Compound; Space group; System; Theory; Remark; Result
glassy SiAlHfOxNy (Si:Al:Hf = 45:32:23, O:N = 50:50); -; -; ML-r2SCAN; a learned potential made the glass; static dielectric constant 11
glassy Ta0.6Bi0.26La0.14O2.1; -; -; ML-r2SCAN+rVV10; a learned potential made the glass; Young's modulus 76 GPa
Ta(110) on top of GaAs(100); -; -; ML-r2SCAN+rVV10 with HSE06 band edges; this method failed a lab check; electron barrier 1.0 eV
glassy In0.59Si0.29Zn0.12O1.585; -; -; ML-r2SCAN with HSE06's shift; "a learned potential made the glass; this method failed a lab check"; estimated Tauc gap 2.9 eV
InTaO4(110) with a ZrSi2(021) overlayer; -; -; ML-r2SCAN+rVV10; this method failed a lab check; work of separation 1.6 J/m²
interface of PbHfO3 with KNbO3, pseudomorphic on SrTiO3(001); -; -; an ML model of a dielectric-dependent hybrid + SOC; this method failed a lab check; hole barrier from the first layer into the second 0.9 eV
Ba3B7O13Cl; C2/m; -; ML-HSE06; -; electronic permittivity 2.8
B5AsN4; P1; paired B-on-As and As-on-B antisites, charge: 0; ML-r2SCAN; -; energy to exchange two nearby atoms 4.2 eV
Ba2Ag2NiO2Se2; I4/mmm; -; ML-r2SCAN; -; mean electron effective mass 0.5 m_e
interface of Sr0.5Ca0.5SnO3 with KTaO3, pseudomorphic on KTaO3(001); -; -; an ML model of a dielectric-dependent hybrid + SOC; this method failed a lab check; electron barrier from the first layer into the second -0.4 eV
SrB2Se4; Cccm; missing Se atom, Δμ at the growth limit of lowest defect ΔHf; ML-r2SCAN+rVV10 with HSE06 band edges; further charges may be stable; formation energy with Fermi level in mid gap 3.3 eV
AlCuGa; P63/mmc; (10-10) surface plane; ML-r2SCAN; -; work function 4.4 eV